tetragonal MgLiSi (space group P-4m2, No. 115) | ML-DFT-r2SCAN | orientation-averaged linear expansion coefficient α(300 K): 20.0 ppm/°C
BiON glass (45.5 at.% Bi, 27.3 at.% O and 27.3 at.% N) | ML-r²SCAN+rVV10 (remark: a learned potential made the glass) | E_form: -0.57 eV per atom